Estimated by a model fitted to DFT

We ran ML-estimated HSE06 on the As_Si-K_i complex in sinoite (Si2N2O) and found that its complex binding energy for total charge +2 is -0.71 eV.